Compound; Symmetry; Theory; Imaginary part of the dielectric function at 633 nm
CrTa2Zn3; P6_3/mmc, No. 194; ML-r2SCAN; 23.7